ML-r²SCAN predicts that Cu4Rh5Ti (Cmmm, No. 65) has a G-modulus of 79 GPa.

ML-r²SCAN gives Ge33.1Sc3.3O49N14.6 glass (remark: a learned potential made the glass) a formation energy of -1.80 eV per atom.

ML-r2SCAN+rVV10 with HSE06 band edges gives Cr(110) on BeO(11−20) (wurtzite structure) an Ec − EF at the interface of 4.85 eV.

ML-r²SCAN gives CuHgO4P (I-4, No. 82) (at T = 300 K) an isotopically pure lattice thermal conductivity of 1.23 W/m-K.